# Properties predicted by machine learning for possibly hypothetical materials

Zr8TiCu5S20 in Im-3, (110) slab; ML-r2SCAN+rVV10; surface energy: 0.7 J/m²
amorphous In18Ag3Sr79; ML-r2SCAN+rVV10 (remark: a learned potential made the glass); formation energy: -0.1 eV/atom
HgGa2S2 in Pnnm; ML-r2SCAN+rVV10; shear modulus: 18 GPa
Fe2Co3Si2O9 in Pmc21, at 300 K; ML-r2SCAN+U; isotopically pure lattice thermal conductivity: 5 W/(m K)
NaAlGe2P4 in I-42m, temperature: 300; ML-r2SCAN+rVV10; mean lattice thermal conductivity with one isotope of each element at 300 K by the Boltzmann equation in r2SCAN: 8 W/(m K)
BaCaO2 in Pnma, In on Ca's site; ML-r2SCAN with HSE06 band edges (remark: further charges may be stable); transition level above valence band (0/-1): 3.5 eV
Rb4TcRuO8 in R3m; ML-r2SCAN; static permittivity: 9
Ta3Ag on an a-ZrO2 substrate, with 7 interfacial O atoms per nm²; ML-r2SCAN (remark: a learned potential made the glass; this method failed a lab check); effective work function: 4.0 eV
InP0.875As0.125/InAs on a (001) GaSb substrate; ML-HSE06 + spin-orbit coupling (remark: this method failed a lab check); electron barrier from the first layer into the second: -0.4 eV
Ta2C on top of c-BN(110); ML-r2SCAN; interface energy: 3.9 J/m²
Al4SiO8 in F-43m; ML-r2SCAN; predicted band gap: 5.3 eV
amorphous Si0.6Ge0.27Zr0.13OxNy (N/(N+O) = 0.24); ML-r2SCAN with HSE06's shift (remark: a learned potential made the glass; this method failed a lab check); predicted Tauc gap: 4.3 eV